Estimates, from a fitted model

Columns: ML-estimated Debye temperature [kelvins]; ML-estimated volume per atom [Å³]
V0.01Cr0.99 is 620, 11.97
Bi7Ru8Pr21C12 is 224, 22.4
Ti3S10 is 330, 18.43
Y0.95Nb0.05Fe2 is 336, 16.51
CsPS3 is 144, 29.9
Ga2Sb (P6_3/mmc, hexagonal) is 204, 22.9
CuRh2Se3.7O0.3 is 196, 18.46
BiCu2 is 220, 17.13
Nb2EuAs2 is 259, 20.7
Co10ErLa2 is 253, 15.23
IrSmSi4 is 415, 16.94
PdAl2 is 356, 16.73
Fm-3c RbSe13 is 148, 29.2
PtFe4Ba2Se4O4 is 235, 20.2
Ni6W6C0.96Si0.04 is 408, 12.40
HfDy2Si3Co is 374, 18.25
Sn0.9824S0.08Te0.92 is 196, 31.3
R-3m Sb2Pd3 is 200, 18.19
Mo3Sb5.88Te1.12 is 277, 22.5
AsSe2 (P6_3/mmc, hexagonal) is 166, 25.4
Ir0.6825Tm0.2275S2 is 330, 17.19
Cu5Ge2Se7 is 254, 21.4
Cr3Zn2Sb2O2 is 276, 15.43
Ni4N6O19 is 392, 10.93